Estimated by a model fitted to DFT

[ML-estimated HSE06] polar orthorhombic HfO2, substitutional Fe on the Hf sublattice next to Nb at a Hf site: association energy for Fe_Hf(-2) + Nb_Hf(+1) → Fe_Hf–Nb_Hf(-1) = 0.55 eV